Approximate values from a learned model for known or invented materials:

Calculations on Cu3Ge2Bi4S9O2 (R3) (at 300 K) with ML-r2SCAN yield a lattice thermal conductivity κL for 100 nm grains of 0.60 W/(m K). With ML-r2SCAN, we obtain for Sc7Si2Ir4W2Au (Cmmm, No. 65) an energy width ΔE of the hyperbolic window of 0.000 eV. With ML-r2SCAN+rVV10, we obtain for Mg2MnSe3 (Cc, No. 9) a rate of change of the band gap with pressure of 59 meV/GPa. Calculations on Na2As4Ga3Sn (P-4m2, No. 115) with ML-r2SCAN yield a CIE 1976 lightness of 66.8.